Estimates for ideal, clean interfaces

TaMoN (001) [P4/nmm]/Ti2O3 (11-20) [R-3c] interface | ML-predicted r2SCAN+rVV10 | interfacial work of separation: 1.96 J m⁻²
Fm-3m Pd(100) on Cmcm TiSi2(010) | ML-predicted r2SCAN+rVV10 | interfacial work of separation: 4.47 J m⁻²